ZrBa$_3$ (space group Pmmn)
functional: ML-r2SCAN
reflectance at a wavelength of 450 nm: 53.8 %

YCu$_{11}$ (space group I4$_1$/amd)
functional: ML-r2SCAN
reflectance at a wavelength of 450 nm: 57.0 %

Pd$_5$PtOs$_6$ (space group Cmmm)
functional: ML-r2SCAN
reflectance at a wavelength of 450 nm: 70.7 %

YNi4Pd8 (space group I4/mmm)
functional: ML-r2SCAN
reflectance at a wavelength of 450 nm: 57.1 %

Y$_2$Ni$_3$In$_4$ (space group Cmce)
functional: ML-r2SCAN
reflectance at a wavelength of 450 nm: 47.2 %

BaZn$_5$P$_2$ (space group Immm)
functional: ML-r2SCAN
reflectance at a wavelength of 450 nm: 47.6 %

Ag$_2$SbF$_8$ (space group C2/m)
functional: ML-r2SCAN+rVV10
reflectance at a wavelength of 450 nm: 6.1 %

SnBiAs$_2$ (space group R-3m)
functional: ML-r2SCAN
reflectance at a wavelength of 450 nm: 87.1 %

Pd6Ag2BP (space group R-3)
functional: ML-r2SCAN
reflectance at a wavelength of 450 nm: 49.7 %

Ca$_3$Ir$_3$Cu (space group Cmcm)
functional: ML-r2SCAN
reflectance at a wavelength of 450 nm: 46.4 %

Mn$_6$Co$_2$Rh (space group P-31m)
functional: ML-r2SCAN+rVV10
reflectance at a wavelength of 450 nm: 54.4 %

Cu$_5$AuY$_4$ (space group P4/mmm)
functional: ML-r2SCAN
reflectance at a wavelength of 450 nm: 38.2 %

Y$_6$LiSe$_2$S$_3$ (space group C2/m)
functional: ML-r2SCAN
reflectance at a wavelength of 450 nm: 34.4 %

RhGa$_3$ (space group Cmmm)
functional: ML-r2SCAN
reflectance at a wavelength of 450 nm: 48.9 %

Hf3Pt12Zn (space group P4/mmm)
functional: ML-r2SCAN
reflectance at a wavelength of 450 nm: 60.0 %

IrFe$_6$Bi$_2$ (space group Immm)
functional: ML-r2SCAN
reflectance at a wavelength of 450 nm: 52.3 %

Mg2ZnInGa (space group P21/m)
functional: ML-r2SCAN
reflectance at a wavelength of 450 nm: 78.1 %

Ca$_5$PtZn$_4$ (space group P4/mmm)
functional: ML-r2SCAN
reflectance at a wavelength of 450 nm: 49.5 %

Ca$_3$Rh$_2$Zn$_9$ (space group Immm)
functional: ML-r2SCAN
reflectance at a wavelength of 450 nm: 58.8 %

Al$_{17}$Zn$_{12}$NiSn (space group Pm)
functional: ML-r2SCAN
reflectance at a wavelength of 450 nm: 80.4 %

Y$_3$Mg$_2$Ga$_{10}$Pt$_3$Rh$_2$ (space group P-43m)
functional: ML-r2SCAN
reflectance at a wavelength of 450 nm: 50.9 %

Ti$_2$ScRh$_3$ (space group P-3m1)
functional: ML-r2SCAN
reflectance at a wavelength of 450 nm: 41.6 %

Ba$_2$Pd$_3$AuBi$_4$ (space group P-4m2)
functional: ML-r2SCAN+rVV10
reflectance at a wavelength of 450 nm: 38.3 %

Mo2AlSi (space group P3m1)
functional: ML-r2SCAN
reflectance at a wavelength of 450 nm: 46.6 %